| compound | symmetry | system | functional | remark | result |
|---|---|---|---|---|---|
| CuScK2P2 | P2_1/m, #11 | phosphorus self-interstitial, in the growth limit that most favours this defect | ML-r²SCAN+rVV10 with HSE06 band edges | further charges may be stable | formation energy with the Fermi level at midgap 1.19 eV |
| 1L-HfS2 contacted by Ni(100) | - | - | ML-r²SCAN+rVV10 with HSE06 band edges | this method failed a lab check | n-type barrier height 0.43 eV |
| C9H9F3I2O3Cl | P2_1, #4 | - | ML-HSE | - | predicted bandgap 4.25 eV |
| monoclinic ScTaO4(010) with a cubic ScPt3(100) overlayer | - | - | ML-r²SCAN+rVV10 | this method failed a lab check | work of separation per unit area 1.69 J/m^2 |